Machine-learning estimates, not calculations

[estimated r2SCAN+rVV10] TiAl (101)/Nb2O5 (110) (remark: this method failed a lab check: a work of adhesion's change between two substrates): work of separation = 2.18 J/m²